Estimates, from a fitted model

For each compound: ML-estimated lattice constant a [Å]; ML-estimated total thermal conductivity [W/m·K]; ML-estimated formation enthalpy [eV/atom]
CdCu2PbS4 (I-42m) | 5.628, 2.8, -0.42
cubic SrSm₂S₄ (I4̄3d, no. 220) | 8.71, 1.5, -2.39
rhombohedral Ca₃PbNiO₆ (R3̄c, no. 167) | 8.96, 1.8, -2.32
cubic CuGeN₂ (F4̄3m, no. 216) | 4.588, 23, 0.09
tetragonal Cs₅Se₃ (I4/mcm, no. 140) | 8.90, 0.60, -1.25
hexagonal NaC₁₂ (P6/mmm, no. 191) | 4.941, 90, 0.01
hexagonal TbGe₃V (P6₃/mmc, no. 194) | 6.153, 3.4, -0.57
hexagonal GdMn₆Si₆ (P6/mmm, no. 191) | 5.726, 6.8, -0.43
cubic Cu₀.₉₁Zn₀.₀₉Cr₂Se₄ (Fd3̄m, no. 227) | 10.69, 1.8, -0.63
tetragonal NaTcSe₄ (I4₁/a, no. 88) | 7.51, 1.4, -0.53
cubic CrZrCu₄ (F4̄3m, no. 216) | 7.03, 13, -0.09
tetragonal Sr₀.₂₉Bi₀.₅Zr₀.₇₁Co₀.₅O₃ (P4mm, no. 99) | 4.333, 1.6, -2.55
hexagonal Rb₆MgS₄ (P6₃mc, no. 186) | 9.88, 0.9, -1.37
cubic YInRu₂ (Fm3̄m, no. 225) | 6.197, 34, -0.31
cubic Y₂Cr₀.₆₁Ga₀.₃₉SbO₇ (Fd3̄m, no. 227) | 10.17, 2.4, -2.92
SrCr2P2 (I4/mmm) | 3.787, 18, -0.75
tetragonal Cu₂PdSnO₄ (I4̄2m, no. 121) | 4.448, 4.6, -1.01
RbSc(TeO3)2 (P63mc) | 6.026, 1.4, -2.02
tetragonal Yb₂Si₅Ir₃ (P4/mnc, no. 128) | 8.72, 4.4, -0.91
hexagonal Ga₅Dy₆Ge₂ (P6̄2m, no. 189) | 7.24, 10, -0.81
trigonal Li₂ZrI₆ (P3̄1m, no. 162) | 6.92, 0.80, -1.22
tetragonal Cu₉Si₄F (I4/mcm, no. 140) | 7.69, 35, -0.22
hexagonal CsHoSe₂ (P6₃/mmc, no. 194) | 4.197, 1.6, -1.99
ErCo12B6 (R-3m) | 9.11, 17, -0.33
cubic Tm₄IrSn (F4̄3m, no. 216) | 10.29, 2.5, -0.78
Sb3Br (Im-3) | 7.69, 1.0, -0.21
tetragonal FeSO (P4/nmm, no. 129) | 4.936, 6.6, -1.02
tetragonal Fe₁.₀₅Mn₀.₀₁Ge₀.₉₆H₅.₉₆Na₀.₀₄O₆ (P4₂/n, no. 86) | 8.27, 2.1, -1.30
hexagonal Ho₂GaMn₃ (P6₃/mmc, no. 194) | 5.966, 2.5, -0.31
hexagonal TbFeCo₄ (P6/mmm, no. 191) | 5.333, 17, -0.19
cubic HgSe₀.₅₃S₀.₄₇ (F4̄3m, no. 216) | 6.110, 1.1, -0.22
cubic NaRe₇O₁₂ (Im3̄, no. 204) | 7.78, 6.9, -1.54